{"formula": "monolayer BiOBr on Ta2Se", "xc": "ML-r2SCAN+rVV10", "work per unit area to rigidly separate the interface [J m⁻²]": 0.3}
{"formula": "monolayer PtTe2 in contact with TaSe2", "xc": "ML-r2SCAN+rVV10", "work per unit area to rigidly separate the interface [J m⁻²]": 0.3}